# Properties predicted by machine learning for materials that may not exist (not calculations)

1. amorphous In23.5Hf9.7Ge4.1O62.8: ML-r2SCAN+rVV10 (remark: a learned potential made the glass) formation energy -2.33 eV/atom
2. amorphous SiTe (atomic ratio Si:Te = 43:57): ML-r2SCAN+rVV10 (remark: a learned potential made the glass) formation energy 0.05 eV/atom
3. amorphous Si25Ba8.8B2.9O63.2: ML-r2SCAN+rVV10 (remark: a learned potential made the glass) formation energy -3.05 eV/atom
4. amorphous Mo70Hf18Nb12 oxide: ML-r2SCAN+rVV10 (remark: a learned potential made the glass) formation energy -2.57 eV/atom
5. amorphous Al43Ca38Si19 oxide: ML-r2SCAN+rVV10 (remark: a learned potential made the glass) formation energy -3.26 eV/atom
6. amorphous Ti49Hf33Pd18 oxynitride with 14% N: ML-r2SCAN+rVV10 (remark: a learned potential made the glass) formation energy -2.93 eV/atom
7. amorphous Sc31.2Al8.8O60: ML-r2SCAN+rVV10 (remark: a learned potential made the glass) formation energy -3.67 eV/atom
8. amorphous Ta19.4Ti9Nb1.5O70.1: ML-r2SCAN+rVV10 (remark: a learned potential made the glass) formation energy -3.09 eV/atom